Ag<sub>2</sub>SiP<sub>2</sub> [I-42d], neutral vacancy on the silver sublattice, under silver-rich conditions / ML-DFT-r2SCAN / formation energy 0.31 eV
Ti<sub>8</sub>CrNi<sub>4</sub>Mg<sub>3</sub>O<sub>24</sub> [R-3], neutral vacancy on the oxygen sublattice, under oxygen-rich conditions / ML-DFT-r2SCAN / formation energy 5.48 eV
Nb14IrPd [Cmmm], neutral Pd vacancy, Pd-rich / ML-DFT-r2SCAN / formation energy 3.13 eV
Ir<sub>3</sub>Te<sub>4</sub> [R-3m], neutral vacancy on the iridium sublattice, under iridium-rich conditions / ML-r2SCAN+rVV10 / formation energy 0.64 eV
NaLiMg4Al10Te20 [I-4], neutral Mg vacancy, Mg-rich / ML-r2SCAN+rVV10 / formation energy 3.58 eV
Cu<sub>4</sub>Te<sub>2</sub>SeO [P3], neutral vacancy on the copper sublattice, under copper-rich conditions / ML-DFT-r2SCAN / formation energy 0.56 eV
RhSrSi [C2/m], neutral vacancy on the strontium sublattice, under strontium-rich conditions / ML-DFT-r2SCAN / formation energy 2.60 eV
Ge<sub>2</sub>SnO<sub>6</sub> [C2/c], neutral vacancy on the oxygen sublattice, under oxygen-rich conditions / ML-DFT-r2SCAN / formation energy 3.17 eV
MoSn<sub>2</sub>O<sub>6</sub> [P4<sub>2</sub>/mnm], neutral vacancy on the tin sublattice, under tin-rich conditions / ML-r2SCAN+U / formation energy 4.03 eV
TiCr<sub>2</sub>Se<sub>4</sub> [C2/m], neutral vacancy on the titanium sublattice, under titanium-rich conditions / ML-DFT-r2SCAN / formation energy 2.10 eV
TiLi<sub>2</sub>S<sub>3</sub> [C2/c], neutral vacancy on the sulfur sublattice, under sulfur-rich conditions / ML-DFT-r2SCAN / formation energy 2.67 eV
MoTi<sub>5</sub>N<sub>6</sub> [P-3m1], neutral vacancy on the nitrogen sublattice, under nitrogen-rich conditions / ML-DFT-r2SCAN / formation energy 1.44 eV